At the ML-r2SCAN+rVV10 level, the (310) Rh3YB surface (Pm-3m, #221) shows a surface energy of 2.64 J/m².
At the ML-r2SCAN+rVV10 level, the (11-21) GaInPtCa2Te3 surface (P-6m2, #187) shows a surface energy of 0.65 J/m².